Machine-learning estimates, not calculations

cubic LaPt₂(110)/cubic LaH₂(110) junction | surrogate r2SCAN+rVV10 | work of separation: 2.25 J/m²
Cmcm Y3Ge4(001) on Pm-3m ScRh3(100) | surrogate r2SCAN+rVV10 | work of separation: 3.85 J/m²
face-centered cubic Ac(111)/L21 Co₂MnGe(111) junction | surrogate r2SCAN+rVV10 | work of separation: 3.59 J/m²
pyrite CuS₂(100)/tetragonal SrNb₄O₆(001) junction | surrogate r2SCAN+rVV10 | work of separation: 1.63 J/m²
cubic LaPt₂(110)/orthorhombic CaTiO₃(001) junction | surrogate r2SCAN+rVV10 (remark: this method failed a lab check: work of separation) | work of separation: 1.66 J/m²
NaCl-type InTe(111)/orthorhombic ZrPtGe(100) junction | surrogate r2SCAN+rVV10 | work of separation: 2.54 J/m²
Ca(111) on ZnAl2O4(001) (spinel structure) | surrogate r2SCAN+rVV10 (remark: this method failed a lab check: a work of adhesion's change between two substrates) | work of separation: 1.62 J/m²
Zr(0001) bonded to N-ended TaN(112̄1) (ε-TaN structure) | surrogate r2SCAN+rVV10 (remark: this method has passed no lab check, and failed one on pairs that react) | work of separation: 4.46 J/m²
Pm-3m TiRu(100) on Pm-3m YPd3(110) | surrogate r2SCAN+rVV10 | work of separation: 4.23 J/m²
bct In(101)/rhombohedral Ni₃C(011̄2) junction | surrogate r2SCAN+rVV10 | work of separation: 3.06 J/m²
rhombohedral Al₂O₃(0001)/cubic CuI(111)A junction | surrogate r2SCAN+rVV10 | work of separation: 0.62 J/m²
P21/m Ir4Si5(100) on P63/mmc Ru(0001) | surrogate r2SCAN+rVV10 | work of separation: 3.71 J/m²
Be(0001) bonded to BeAl₂O₄(100) (olivine type) | surrogate r2SCAN+rVV10 (remark: this method failed a lab check: a work of adhesion's change between two substrates) | work of separation: 1.76 J/m²
I4/mmm TiGa3(101) on Pmmn Cu3Al(100) | surrogate r2SCAN+rVV10 | work of separation: 2.71 J/m²
cubic YZn(110)/orthorhombic Y₄C₅(010) junction | surrogate r2SCAN+rVV10 | work of separation: 2.57 J/m²
I4/mcm Ta2B(101) on Pmn21 Cu3AsS4(010) | surrogate r2SCAN+rVV10 (remark: this method failed a lab check: work of separation) | work of separation: 3.74 J/m²
P4/mmm CoPt(100) on Fm-3m YH2(111) | surrogate r2SCAN+rVV10 | work of separation: 2.83 J/m²
Cu3Au-type NbIr₃(111)/cubic CaF₂(110) junction | surrogate r2SCAN+rVV10 (remark: this method failed a lab check: work of separation) | work of separation: 0.8 J/m²
tetragonal YSi₂(001)/hexagonal Ru(101̄0) junction | surrogate r2SCAN+rVV10 | work of separation: 4.68 J/m²
tetragonal Ni₂B(110)/rhombohedral KHoS₂(101̄1) junction | surrogate r2SCAN+rVV10 (remark: this method failed a lab check: work of separation) | work of separation: 1.31 J/m²
hexagonal Co(0001)/hexagonal NbB₂(0001) junction | surrogate r2SCAN+rVV10 | work of separation: 5.31 J/m²
orthorhombic Zr₂Se(110)/FeB-type ZrGe(001) junction | surrogate r2SCAN+rVV10 | work of separation: 2.46 J/m²
cubic SrTe(100)/orthorhombic MoO₃(100) junction | surrogate r2SCAN+rVV10 | work of separation: 0.48 J/m²
tetragonal TaP(001)/tetragonal RbAlF₄(001) junction | surrogate r2SCAN+rVV10 (remark: this method failed a lab check: work of separation) | work of separation: 0.28 J/m²
cubic BaS(100)/α-ZnAl₂S₄(100) junction | surrogate r2SCAN+rVV10 | work of separation: 0.44 J/m²
hexagonal TiSe(101̄0)/cubic ThN(111) junction | surrogate r2SCAN+rVV10 | work of separation: 2.05 J/m²
hexagonal Pd₂Ge(112̄1)/hexagonal K₃P(101̄0) junction | surrogate r2SCAN+rVV10 (remark: this method failed a lab check: work of separation) | work of separation: 0.95 J/m²
Fd-3m ZrW2(110) on R32 Ni3Se2(01-12) | surrogate r2SCAN+rVV10 | work of separation: 3.27 J/m²
α-Ti₃AlC₂(0001)/orthorhombic Ir₂Si(001) junction | surrogate r2SCAN+rVV10 | work of separation: 5.31 J/m²
hexagonal Ti(0001)/orthorhombic Si₂N₂O(010) junction | surrogate r2SCAN+rVV10 (remark: this method failed a lab check: work of separation) | work of separation: 3.53 J/m²
P-421m BaSe3(100) on F-43m GaSb(111)A | surrogate r2SCAN+rVV10 | work of separation: 1.29 J/m²
tetragonal Ta₂Ni(211)/cubic Ca(110) junction | surrogate r2SCAN+rVV10 | work of separation: 2.16 J/m²